ML-r²SCAN+U gives KLaCu2Cl8 in P-1, no. 2 a m_h of 10 m_0.

ML-HSE06 + SOC predicts that LaTl3Fe6Bi2O18 in Pc, no. 7 has a m_h of 1.8 m_0.

ML-r²SCAN+rVV10 predicts that C16H18ClNO in P-1, no. 2 has a m_h of 11 m_0.

ML-r2SCAN gives CsK5F6 in C2/m, no. 12 a m_h of 8 m_0.

ML-r²SCAN+rVV10 gives Ta3SIBr3F3 in P3m1 a m_h of 8 m_0.

ML-r²SCAN+rVV10 gives SrNpI6 in C2/m, no. 12 a m_h of 2.6 m_0.

ML-r2SCAN gives MgBeZn3Hg3Te8 in P-1, no. 2 a m_h of 0.6 m_0.

ML-r²SCAN+rVV10 gives Ga2GeSbAs in Imm2, no. 44 a m_h of 0.25 m_0.

ML-r2SCAN predicts that CaZn3O4 in Pm-3n has a m_h of 1.6 m_0.

ML-r²SCAN+rVV10 predicts that Th2HfO6 in Immm, no. 71 has a m_h of 1.6 m_0.

ML-r²SCAN+U predicts that MnTeMoO6 in P21/c has a m_h of 8 m_0.

ML-r²SCAN+rVV10 predicts that AgGaI3Cl in P1, no. 1 has a m_h of 1.8 m_0.